Estimates for ideal, clean interfaces

rhombohedral Ca2PI(0001) with a cubic SrCl2(111) overlayer was studied in surrogate r2SCAN+rVV10, where its work of separation W_sep equals 0.19 J m-2.
Within surrogate r2SCAN+rVV10, cubic Ir(110) with a cubic ZrN(100) overlayer is found to have a work of separation W_sep of 3.68 J m-2.
rhombohedral RbSmO2(0001) with a cubic CoSi2(111) overlayer was studied in surrogate r2SCAN+rVV10 (remark: this method failed a lab check: work of separation), where its work of separation W_sep equals 0.51 J m-2.
Within surrogate r2SCAN+rVV10, tetragonal VNi3(101) with a B2 SmRh(111) overlayer is found to have a work of separation W_sep of 4.1 J m-2.
hexagonal Nb4AlC3(0001) with a bct In(101) overlayer was studied in surrogate r2SCAN+rVV10, where its work of separation W_sep equals 3.14 J m-2.
orthorhombic Al4CO4(010) with a tetragonal TiSb2(110) overlayer was studied in surrogate r2SCAN+rVV10 (remark: this method failed a lab check: work of separation), where its work of separation W_sep equals 0.93 J m-2.
β-Co(111) with a tetragonal Ti5Si4(101) overlayer was studied in surrogate r2SCAN+rVV10, where its work of separation W_sep equals 3.96 J m-2.
P4/nmm Bi2OS2(001) on I41/amd In2S3(001) was studied in surrogate r2SCAN+rVV10, where its work of separation W_sep equals 0.59 J m-2.